RaSnO3 in Pbam / ML-HSE06 / predicted band gap: 2.64 eV
AlMoO4Cl in P4/nmm / ML-HSE06 / optical dielectric constant: 2.99
junction between Sr0.5Pb0.5HfO3 and AgNbO3 on KNbO3(001) / an ML model of a dielectric-dependent hybrid + spin-orbit coupling (remark: this method failed a lab check) / ΔEc (second layer relative to the first layer): -1.74 eV
strontium peroxide in C2/c, Br_O defect / ML-r2SCAN with HSE06 band edges (remark: further charges may be stable) / (+1/0) donor level above the valence band: 1.65 eV
HoRuC2 in Pnma / ML-r2SCAN / heat of formation: -0.34 eV/atom
Ba3In2(VO4)4 in P21/c, (010) surface plane / ML-r2SCAN / γ_surf: 0.71 J/m2
NiSiTe in R-3m / ML-r2SCAN / B0: 42.4 GPa
Cs2CdSnTe4 in C2/c, (001) surface plane / ML-r2SCAN+rVV10 / γ_surf: 0.24 J/m2
corundum-type Al2O3 (11−20)/Sr (001) interface / ML-r2SCAN+rVV10 (remark: this method failed a lab check) / interfacial cleavage energy: 1.17 J/m2
Lu3Pt/ZrO2 / ML-r2SCAN (remark: a learned potential made the glass) / unrelaxed work of adhesion: 4.44 J/m2
CdZnSb2 in P212121, Te_Sb defect / ML-HSE06 (remark: further charges may be stable) / (+1/0) donor level above the valence band: 0.51 eV
Zr2Pd on AlGaN2(10-10) / ML-r2SCAN with HSE06 band edges (remark: this method failed a lab check) / n-SBH: 1.48 eV